Provenance: each value below was estimated by a machine-learned model emulating the named method, and none was calculated or measured. Some random noise has been added.

Based on estimated r2SCAN, the segregation energy (negative when the best interface site is more stable than a site inside the semiconductor) for a substitutional N atom sitting between the Tl film and the Ge(110) surface (remark: an idealized interface) is estimated at -1.91 eV.
The estimated r2SCAN prediction for the segregation energy per atom (most stable interface position minus a position inside the semiconductor) of an interface between V4As3 and Si(111) containing interstitial W (remark: an idealized interface) is about -1.92 eV.
With the estimated r2SCAN functional, the energy of segregation (dopant at the optimal interface site minus dopant in the semiconductor) for Be on the Ge sublattice at the Ge(001) face beneath a layer of Lu3Si5 (remark: an idealized interface) works out to -1.6 eV.
Note on S on a host lattice site at the Ta/Si(110) interface (remark: an idealized interface): segregation energy (final minus initial energy as the dopant leaves the semiconductor interior for the best interface site) with estimated r2SCAN is -1.9 eV.
Estimated r2SCAN puts the segregation energy (negative when the best interface site is more stable than a site inside the semiconductor) for As on the Si sublattice at an interface site in the Be5Au (relaxed from COD 1510596)/Si(110) stack (remark: an idealized interface) at -0.74 eV.
Next is one Al atom in place of a host Si atom at the TiIr/Si(001) interface (remark: an idealized interface), where estimated r2SCAN puts the segregation energy (final minus initial energy as the dopant leaves the semiconductor interior for the best interface site) at -1.70 eV.
The segregation energy (energy change on moving the dopant from inside the semiconductor to its most stable interface site) for the Co_i defect at the buried interface of amorphous La2O3-covered Si(001) (remark: an idealized interface; a learned potential made the glass), according to estimated r2SCAN, is about -0.17 eV.
If you need the minimum segregation energy (interface minus semiconductor interior, at the most favourable site) for B substituting for Si at the interface between Er and Si(001) (remark: an idealized interface), estimated r2SCAN gives -0.6 eV.
The value we adopt for the estimated r2SCAN interfacial dopant segregation energy of the Cr_i defect at the interface that Si(111) forms with ZrGe (remark: an idealized interface) is -2.8 eV.
Estimated r2SCAN interfacial segregation energy (energy at the preferred interface site, taking the semiconductor interior as zero) for an extra Pd atom between lattice sites where amorphous La0.8Si0.2O1.6 meets Si(001) (remark: an idealized interface; a learned potential made the glass): 0.2 eV.
The interfacial dopant segregation energy that estimated r2SCAN assigns to N at a site normally held by Si at the junction of HfGe and Si(001) (remark: an idealized interface) is -2.5 eV.
Result for a single Mg atom replacing Si at the buried interface of amorphous Zr0.9Y0.1O1.95-covered Si(001) (remark: an idealized interface; a learned potential made the glass), estimated r2SCAN level, interface segregation energy (referenced to the dopant inside the semiconductor, negative if the best interface site attracts it): -1.7 eV.
For P substituting for Ge at the interface between ScCu2Ga and Ge(001) (remark: an idealized interface), the energy of segregation (dopant at the optimal interface site minus dopant in the semiconductor) expected from estimated r2SCAN is -1.6 eV.
Entry for Bi on the Si sublattice where Ru2Si (Co2Si type) meets SiGe(110) (remark: an idealized interface): estimated r2SCAN best-site segregation energy = -1.34 eV.
The predicted interface segregation energy (referenced to the dopant inside the semiconductor, negative if the best interface site attracts it) for In substituting for Ge at the plane of contact between Pt and Ge(111) (remark: an idealized interface), using estimated r2SCAN, is -1.1 eV.
Based on estimated r2SCAN, the segregation energy (dopant energy at the best interface site minus that inside the semiconductor) for an interstitial Zr atom at the interface of Si(111) with an overlayer of Pd5In3 (remark: an idealized interface) is estimated at -2.29 eV.
The interface segregation energy (referenced to the dopant inside the semiconductor, negative if the best interface site attracts it) obtained with estimated r2SCAN for an interstitial Ti atom in the interfacial region of Lu (hcp)/SiGe(001) (remark: an idealized interface) is -1.36 eV.
For the minimum segregation energy (interface minus semiconductor interior, at the most favourable site) of ZrIr3 on Si(111) with F at an interstitial site at the interface (remark: an idealized interface), estimated r2SCAN yields -1.8 eV.
